ML estimates for possibly hypothetical materials (not first-principles results).

We ran ML-r²SCAN on La3CdPb in Cmcm and found that its bulk modulus K is 42 GPa. When the (001) face of SiMo₆P₂H₁₈Br₄ in P2₁/c is calculated with ML-r2SCAN+rVV10, the ionisation energy is 5.2 eV. We ran ML-r2SCAN with HSE06's shift on amorphous Zr59Ba41 oxide (remark: a learned potential made the glass; this method failed a lab check) and found that its predicted optical band gap (Tauc) is 5.2 eV. When ZrBi on AlGaN2(000-1) is calculated with ML-r²SCAN, the γ_int is 0.5 J/m^2. When BaBPS₄ in P1 is calculated with ML-r2SCAN+rVV10 (remark: without LO-TO splitting), the highest optical phonon frequency at Γ is 856 cm-1. When In₄RhLi in I4/mcm is calculated with ML-r2SCAN+rVV10, the ΔH_f is -0.3 eV/atom. When Sr₂NBr in R3̄m is calculated with ML-r²SCAN, the electronic contribution to the dielectric constant is 4.5. We ran ML-r²SCAN on Cs3KRu2O8 in P-3m1 and found that its m_e* is 13 m0. When BiAl0.75Ga0.25O3/LaGaO3 on La0.5Y0.5AlO3(001) is calculated with an ML model of a dielectric-dependent hybrid + spin-orbit coupling (remark: this method failed a lab check), the band offset VBM(BiAl₀.₇₅Ga₀.₂₅O₃) − VBM(LaGaO₃) is 1.1 eV. When a N atom occupying a S lattice site in Cd₂SO in P3m1 is calculated with ML-HSE (remark: further charges may be stable), the (0/−) defect level above the top of the valence band is 0.8 eV. When CsAlS₂O₈ in P3̄ is calculated with ML-r²SCAN, the average lattice thermal conductivity κ_L at 300 K without isotope scattering (Boltzmann transport equation, r2SCAN) is 2.5 W/m-K. We ran ML-r2SCAN+rVV10 with HSE06 band edges on monolayer MoTe2 on Fe(100) (remark: this method failed a lab check) and found that its φ_Bn is 0.5 eV. We ran ML-r²SCAN on a Ni₃B/CdZnTe₂(110) Schottky junction and found that its γ_int is 1.3 J/m^2. We ran ML-r2SCAN+rVV10 on NaK₂I₄ in P4/mmm and found that its predicted bandgap is 0.4 eV. When Mg₂Pt in I4/mcm is calculated with ML-r²SCAN, the ρ(300 K) is 9 micro-ohm cm. When ML MoS₂ on a TiC(100) electrode is calculated with ML-r2SCAN+rVV10, the unrelaxed interfacial cleavage energy is 0.5 J/m^2. When amorphous Si60N18I8C14 at 2.765 g/cm³ is calculated with ML-r²SCAN (remark: a learned potential made the glass), the ε(0) is 15. When Ga₄AuPtY₂ in Amm2 is calculated with ML-r²SCAN, the bulk modulus K is 110 GPa. We ran ML-r2SCAN+rVV10 on a bilayer of CuTeBr (remark: this method failed a lab check) and found that its W_sep is 0.32 J/m^2. When a CaSi/InP(001) Schottky junction is calculated with ML-r²SCAN, the γ_int is -0.5 J/m^2. When a Cu atom occupying a Zn lattice site in ZnCdS₂ in Cm (under the most favorable growth conditions for the defect) is calculated with ML-r2SCAN+rVV10 with HSE06 band edges (remark: further charges may be stable), the midgap formation energy is 0.3 eV. When ML PtSe₂ on a RuAl(110) electrode is calculated with ML-r2SCAN+rVV10 with HSE06 band edges (remark: this method failed a lab check), the φ_Bn is 1.1 eV. When the (130) face of Ni₃Fe₂K in Cmmm is calculated with an ML model of the study of adsorption in HSE06 (starting from r2SCAN's structures), the HSE06 adsorption energy of CO is -1.9 eV. We ran ML-r2SCAN+rVV10 on amorphous Hf₂₁Al₈.₁Ta₄.₇O₆₆.₁ (remark: a learned potential made the glass) and found that its formation energy E_f is -3.5 eV/atom. When amorphous AsPS (atomic ratio As:P:S = 23:21:56) is calculated with an ML model of a learned potential, the volumetric mass density is 2.7 g cm⁻³. When FePS₄ in P1̄ is calculated with ML-r2SCAN+U, the predicted bandgap is 1.5 eV. When bilayer Sr3Si2O5(OH)4 (group 185) is calculated with ML-r2SCAN+rVV10 (remark: this method failed a lab check), the W_sep is 0.44 J/m^2. We ran ML-r2SCAN+rVV10 on amorphous Al₂₈La₈.₄B₃.₆O₆₀ (remark: a learned potential made the glass) and found that its volumetric mass density is 3.9 g cm⁻³. When the (112̄2) face of Ga₂Ta in P6/mmm is calculated with ML-r²SCAN, the surface energy σ is 1.0 J/m^2. When a-Al₂O₃ with a crystalline Lu₃ZrN₄ overlayer is calculated with ML-r²SCAN (remark: a learned potential made the glass; this method failed a lab check), the EWF is 3.6 eV. We ran ML-HSE on LiYTe₂ in R3̄m and found that its predicted bandgap is 1.5 eV. We ran ML-r2SCAN+rVV10 on the L12 NbIr₃(110)/trigonal SnS₂(0001) interface (remark: this method failed a lab check) and found that its ideal work of separation is 2.9 J/m^2.